Formula; Space group; Method; Estimated band gap [eV]
Ni6Pd2Ge (nickel palladium germanide); C2/m; ML-HSE06; 0.00
CsBa3Cu2F11; I-4m2; ML-HSE06; 4.96
La6ReMoO14; R3; ML-HSE06; 2.04
Br3 H4 N1 Pb1; Pnma; ML-G0W0 with spin-orbit coupling; 4.14
Be1 Ge1 La2 O6; Fm-3m; ML-HSE06; 5.28
SrCaSn2O6 (strontium calcium tin oxide); P4/mmm; ML-HSE06; 3.42
K2SrCeSe4 (potassium strontium cerium selenide); P2/m; ML-G0W0 with spin-orbit coupling; 2.31
Sr2MgH6 (strontium magnesium hydride); P-3m1; ML-HSE06; 3.66